{"compound": "LiCuIn₂Se₄", "space_group": "I4̄, #82", "method": "ML-HSE06+D3", "volume [Å³ per atom]": 24.2}
{"compound": "Gd₃B₂Pd₁₂Ru₃Se₁₂", "space_group": "P3m1, #156", "method": "ML-r²SCAN", "volume [Å³ per atom]": 18.4}